Rough figures, taken from calculations and perturbed at random.

We report the approximate PBE0 transition level above valence band (+1/0) for Mn on Al's site in wurtzite AlN (P63mc) as about 2.15 eV.
Density functional theory with approximate LDA (Quantum ESPRESSO, on a learned potential's structure, mesh ang: 32) puts the segregation energy per defect for the Si-doped Ir Σ3(111) GB (substitution at the open site, 3-fold cell) at -0.27 eV.
If approximate r²SCAN is used for an interstitial Br atom at the Si0.75Ge0.25-on-Si(110) interface (1.19×10¹⁴ cm⁻²) (remark: another sort of site lies lower; the alloy is an ordered stand-in), the resulting segregation energy (from the interior of Si) is about -0.12 eV.
If you need the binding energy (positive if they attract) (Al_Ga(0) + As_N(0) → Al_Ga–As_N(0)) for Al on Ga's site next to As on N's site in wurtzite GaN (P63mc), approximate HSE gives -0.5 eV.
System: Sb for Si in plane 4 (site 3, with 4 Si as neighbours) at a contact of amorphous Ni0.50Si0.50 on Si, sample 4; functional: approximate r²SCAN (VASP, unrelaxed, cells: 4, spin orbit: False); shift of the electron barrier: -1.00 eV.
The approximate r²SCAN number for the upper bound on the migration barrier (within the (2 0 -1) plane) of F_{i} diffusion in β-Ga2O3 (#12, singly positive) (remark: The lowest form's or the saddle's largest moves, in the smaller cell and then in HSE06, add up to over 0.8 Å, so HSE06's value is less sure; At the highest saddle the closed shell isn't the lowest electronic state) is about 1.8 eV.
For reference, the approximate r²SCAN migration barrier (within the (0 0 1) plane) for Si migration by the vacancy mechanism in Al2O3 (R-3c, corundum, on Al's site, paired with a vacancy of Al, charge -2) is about 2.4 eV.
The approximate r²SCAN+rVV10 with HSE06 band edges prediction for the hole barrier from the lower sheet into the upper of a SnS/GaTe van der Waals heterostructure (remark: this method failed a lab check: barrier for holes) is about -1.0 eV.
According to approximate HSE, the transition level above valence band (+1/0) for H_{i} in BN (#216) equals 3.51 eV.
Question: For interstitial Cu at the In0.5Al0.5As/In0.5Ga0.5As(001) interface (1.44×10¹⁴ cm⁻²), what is the segregation energy (from the interior of In0.5Ga0.5As) in approximate r²SCAN? Answer: 0.08 eV.
The hole barrier from the first layer into the second for Zn0.4375Mg0.5625S0.5625Te0.4375/Cd0.6875Mg0.3125S0.6875Se0.3125 on InP(110), according to approximate HSE06 + SOC, is about 0.81 eV.
When vacancy-mediated sulfur diffusion on the oxygen sublattice in polar orthorhombic HfO2 (#29, doubly positive) is treated with approximate r²SCAN, the upper bound on the migration barrier (in all three dimensions) is about 2.39 eV.
Method: approximate r²SCAN+rVV10 with HSE06 band edges; property: hole barrier from the lower sheet into the upper; structure: a PtSeS/PbI2 van der Waals heterostructure (remark: this method failed a lab check: barrier for holes); value: about -0.2 eV.
Our approximate r²SCAN estimate of the solute-vacancy binding energy (positive if they attract) for vacancy-mediated vanadium diffusion on the rhodium sublattice in Rh is -0.1 eV.
